# Values estimated by a neural network for known or invented materials (not simulated directly)

ML-DFT-PBEsol predicts that La7AlO12 (P4322, no. 95) has a high-frequency relative permittivity of 4.38.